In place of calculations or measurements, all entries below give a machine-learned model's estimate of what the named method would yield. Some random noise has been added.

With the ML-predicted r2SCAN+rVV10 functional, the work of separation for the Mo(110)/Si-ended CoSi(111) (FeSi structure) boundary decorated with an amount of B equivalent to 1/3 ML (remark: this method has passed no lab check, and failed one on pairs that react) works out to 4.6 J/m².
Method: ML-predicted r2SCAN; property: interfacial segregation energy (energy at the preferred interface site, taking the semiconductor interior as zero); structure: one Ag atom in an interstitial position where PtGe meets Si(111) (remark: an idealized interface); value: -1.38 eV.
Method: ML-predicted r2SCAN; property: film-substrate work of separation (including relaxation, with the impurity remaining on the surface where it is more stable); structure: Ta2C(01-11) (anti-CdI2 structure) coated with Ce(001), with 4.8 Mn atoms per square nanometre at the boundary (remark: not checked against measurements); value: about 3.1 J/m².
As for Sn(100) bonded to lithium niobate-type LiNbO3(11-20) with 7.3 B atoms per square nanometre in between (remark: this method failed a lab check: a work of adhesion's change between two substrates), the work of separation after relaxation with ML-predicted r2SCAN+rVV10 comes out at 0.4 J/m².
The predicted relaxed separation energy per unit area for the Au(001)-on-rock salt-type NaF(001) interface carrying O at a dose of 1.4e15 cm^-2 (remark: not checked against measurements), using ML-predicted r2SCAN, is 0.0 J/m2.
Note on one Zn atom in an interstitial position adjacent to interstitial Au in rutile GeO2: association energy (energy released on pairing, with all species neutral) with ML-predicted HSE06 is 1.6 eV.
With exchange and correlation described by ML-predicted r2SCAN, the film-substrate work of separation (including relaxation, with the impurity remaining on the surface where it is more stable) for CuAu(101) on TiSi(210) (FeB structure) with P impurities at 6.2e14 cm⁻² between them (remark: not checked against measurements) is 1.2 J/m2.
For reference, the ML-predicted HSE06 defect-pair binding energy (all species neutral, positive for attraction) for the Te_O substitutional defect and an extra O atom between lattice sites in adjacent positions in the InGaZnO4 lattice is about 0.5 eV.
Note that the ML-predicted r2SCAN interface segregation energy for a single Nb interstitial at the boundary between SiGe(110) and a film of Sb (arsenic type) (remark: an idealized interface) is about -1.3 eV.
Going by ML-predicted HSE06, the defect-pair binding energy (all species neutral, positive for attraction) for a single C atom replacing N in the first coordination shell of an interstitial Nb atom in cubic BN should be 4.3 eV.
Method: ML-predicted r2SCAN; property: segregation energy (energy change on moving the dopant from inside the semiconductor to its most stable interface site); structure: an extra F atom between lattice sites at the plane of contact between NiSi2 and SiGe(110) (remark: an idealized interface); value: -0.2 eV.
